Values estimated by a neural network for possibly hypothetical materials (not calculations)

At the ML-r²SCAN+rVV10 level, amorphous Bi74N15H11 (at.%, mass density 2.498 g cm⁻³) (remark: a learned potential made the glass) shows a formation energy of 0.14 eV/atom.
According to ML-r²SCAN+rVV10, amorphous In59Al33Se8 (at.%) (remark: a learned potential made the glass) has a formation energy of -0.04 eV/atom.
According to ML-r²SCAN+rVV10, amorphous Si63Mg37 oxynitride with 21% N (remark: a learned potential made the glass) has a formation energy of -2.55 eV/atom.
At the ML-r²SCAN+rVV10 level, amorphous (SiO2)0.526(GeO2)0.421(Ta2O5)0.053 (remark: a learned potential made the glass) shows a formation energy of -2.48 eV/atom.
At the ML-r²SCAN+rVV10 level, amorphous Sb59Mg41 oxynitride with 52% N (remark: a learned potential made the glass) shows a formation energy of -1.18 eV/atom.
At the ML-r²SCAN+rVV10 level, amorphous B88Se7H5 (at.%, mass density 1.985 g cm⁻³) (remark: a learned potential made the glass) shows a formation energy of 0.21 eV/atom.
At the ML-r²SCAN+rVV10 level, amorphous Si0.68B0.32O1.5N0.22 (remark: a learned potential made the glass) shows a formation energy of -2.55 eV/atom.
At the ML-r²SCAN+rVV10 level, amorphous Ti76Nb24 oxide (remark: a learned potential made the glass) shows a formation energy of -3.18 eV/atom.
According to ML-DFT-r2SCAN, amorphous Zr54Mo35Ni11 (remark: a learned potential made the glass) has a formation energy of 0.07 eV/atom.
At the ML-r²SCAN+rVV10 level, amorphous B68Si32 oxynitride with 7% N (remark: a learned potential made the glass) shows a formation energy of -2.53 eV/atom.
According to ML-DFT-r2SCAN, amorphous Zr50N37Ir13 (remark: a learned potential made the glass) has a formation energy of -1.30 eV/atom.
According to ML-r²SCAN+rVV10, amorphous Sn75Co15Zn10 oxide (remark: a learned potential made the glass) has a formation energy of -1.73 eV/atom.